Compound	Space group	Theory	Remark	Result
LiBiMgBr6	No. 163	ML-hybrid DFT (HSE06)	-	predicted band gap Eg 4.1 eV
Ti2BIr2CuIn2	No. 115	ML-DFT (r2SCAN)	-	predicted band gap Eg 0.0 eV
BaCo3Si5IrPd	No. 186	ML-DFT (r2SCAN)	-	G 75 GPa
UGeCl6	No. 148	ML-r2SCAN+U+rVV10	-	hole effective mass mp* 2.6 m_0
Co2PdSi	No. 166	ML-DFT (r2SCAN)	-	G 69 GPa
interface of Ba0.5Pb0.5Hf0.75Ti0.25O3 with LaGa0.25Sc0.75O3, (001) orientation, at the in-plane lattice constant of SrTiO3	-	an ML model of a dielectric-dependent hybrid+SOC	this method failed a lab check	valence band offset of Ba0.5Pb0.5Hf0.75Ti0.25O3 with respect to LaGa0.25Sc0.75O3 0.7 eV
Zn2Sc2O5	No. 7	ML-DFT (r2SCAN)	-	electron effective mass 0.5 m_0
Cu5MnRh6O13	P-6m2	ML-r2SCAN+U+rVV10	-	predicted band gap Eg 0.1 eV